Approximate values from a learned model

formula	symmetry	theory	interband imaginary permittivity ε″ at 3 eV
Sc2Pd6Pt	Fmmm	ML-r2SCAN	16